Estimated by a model fitted to DFT

orthorhombic Si2N2O (disilicon dinitride oxide) [Cmc21], Sn_i diffusion, orthorhombic, +2 charge state by surrogate r²SCAN -> migration barrier 0.96 eV
ZnTe [F-43m], Be migration by the interstitial mechanism, zinc-blende, charge +2 by surrogate r²SCAN -> migration barrier 0.57 eV
alpha-quartz silicon dioxide [P3221], aluminum–silicon defect pair (Al_Si–Si_i) by ML-HSE06 -> association energy (Al_Si⁻¹ + Si_i⁰ -> (Al_Si–Si_i)⁻¹, positive means attraction) 0.65 eV
monoclinic gallia, fluorine–potassium defect pair (F_O–K_i) by estimated HSE06 -> association energy (neutral defects, positive means attraction) -0.36 eV
3C-carborundum, beryllium–selenium defect pair (Be_C–Se_Si) by ML-predicted HSE06 (remark: shallow levels aren't counted) -> (+2/+1) defect level above the top of the valence band 0.09 eV
zinc-blende GaSb [F-43m], As on Ga's site next to C on Sb's site by estimated HSE06 (remark: shallow levels aren't counted) -> (+1/0) defect level above the top of the valence band 0.3 eV
zinc-blende gallium(III) arsenide [F-43m], tellurium–tungsten defect pair (Te_As–W_Ga) by surrogate HSE06 -> association energy (Te_As⁺¹ + W_Ga⁺¹ -> (Te_As–W_Ga)⁺², positive means attraction) -0.07 eV
wurtzite GaN [P63mc], Mg on Ga's site next to a vacancy of N by surrogate HSE06 -> association energy (Mg_Ga⁻¹ + V_N⁺¹ -> (Mg_Ga–V_N)⁰, positive means attraction) 0.95 eV
cubic Sc2O3 [Ia-3], Cu on Sc's site next to Sn on Sc's site by surrogate HSE06 (remark: shallow levels aren't counted) -> (0/−1) defect level above the top of the valence band 2.74 eV
monoclinic InGaZnO4 (indium gallium zinc oxide) [P2/m], germanium–fluorine defect pair (Ge_In–F_i), long-range-ordered alloy by ML-predicted HSE06 (remark: shallow levels aren't counted) -> (+1/0) defect level above the top of the valence band 0.62 eV
hexagonal WS2 (tungsten disulphide) [P63/mmc], P_i diffusion, bulk 2H, +1 charge state by ML-estimated HSE06 -> migration barrier 1.01 eV
orthorhombic NiSi (nickel monosilicide) [Pnma], diffusion of the Cl_Ni-V_Ni complex, orthorhombic by surrogate r²SCAN -> migration barrier 2.19 eV
wurtzite AlN [P63mc], C on Al's site next to interstitial H by ML-HSE06 -> association energy (C_Al⁺¹ + H_i⁺¹ -> (C_Al–H_i)⁺², positive means attraction) 1.14 eV
orthorhombic HfO2 (hafnium dioxide) [Pca21], sulfur–scandium defect pair (S_O–Sc_Hf) by ML-HSE06 -> association energy (Fermi level at the conduction band minimum, positive means attraction) 0.1 eV
periclase (magnesia), carbon–chlorine defect pair (C_Mg–Cl_i) by ML-predicted HSE06 (remark: shallow levels aren't counted) -> (+2/+1) defect level above the top of the valence band 2.72 eV
ZrSiO4 [I41/amd], Ga on Si's site next to Mo on Zr's site by ML-HSE06 -> association energy (Ga_Si⁻¹ + Mo_Zr⁺¹ -> (Ga_Si–Mo_Zr)⁰, positive means attraction) 0.53 eV
rutile germanium oxide [P42/mnm], scandium–strontium defect pair (Sc_Ge–Sr_Ge) by estimated HSE06 (remark: shallow levels aren't counted) -> (+1/0) defect level above the top of the valence band 0.64 eV
cubic InP (indium(III) phosphide) [F-43m], Ni_i diffusion, zinc-blende, +2 charge state by ML-r²SCAN -> migration barrier 0.99 eV
alpha-aluminium oxide [R-3c], antimony–zirconium defect pair (Sb_Al–Zr_Al) by estimated HSE06 -> association energy (Fermi level in the middle of the gap, positive means attraction) -0.26 eV
rhombohedral LaAlO3 [R-3c], Be on La's site next to Ga on La's site by surrogate HSE06 -> association energy (Be_La⁺¹ + Ga_La⁰ -> (Be_La–Ga_La)⁺¹, positive means attraction) 0.67 eV
diamond cubic Si [Fd-3m], Ag on Si's site next to interstitial Li by ML-predicted HSE06 -> association energy (Fermi level at the conduction band minimum, positive means attraction) 1.22 eV
tetragonal HfSiO4 (hafnium orthosilicate) [I41/amd], Re_i diffusion, zircon-type, +3 charge state by ML-estimated r²SCAN -> migration barrier 1.15 eV
zinc-blende SiGe, cadmium–lithium defect pair (Cd_Ge–Li_i), long-range-ordered alloy by ML-HSE06 -> association energy (neutral defects, positive means attraction) 1.56 eV
zinc-blende ZnSe [F-43m], cobalt–potassium defect pair (Co_i–K_i) by ML-HSE06 -> association energy (Co_i⁰ + K_i⁺¹ + e⁻ -> (Co_i–K_i)⁰, positive means attraction) 0.16 eV